Machine-learning estimates, not calculations

compound	space group	case	functional	remark	result
monoclinic HfO2	P21/c	Fe-on-Hf substitution in the first coordination shell of the Mn_Hf substitutional defect	ML-HSE06	shallow levels aren't counted	+2/+1 level relative to the VBM 0.46 eV
wurtzite GaN	-	nearest-neighbor pair of an O_N substitution and hafnium at a gallium site	estimated HSE06	shallow levels aren't counted	thermodynamic +2/0 level above the valence band 3.06 eV
alpha-quartz SiO2	P3221	complex of Al replacing a Si atom and a Fe atom at an interstitial site	surrogate HSE06	shallow levels aren't counted	transition level for 0/-1 relative to the VBM 5.56 eV
silicon (Si)	-	interstitial vanadium next to interstitial Co	ML-predicted HSE06	shallow levels aren't counted	transition level above valence band (+2/+1) 0.45 eV
beta-Ga2O3	C2/m	La on the Ga sublattice as a nearest neighbour of a single As atom replacing O	ML-predicted HSE06	shallow levels aren't counted	location of ε(0/-1) above the valence band edge 2.82 eV
theta-Al2O3	-	Zr on Al's site next to interstitial H	surrogate HSE06	shallow levels aren't counted	E(+2/0) − E_VBM 3.31 eV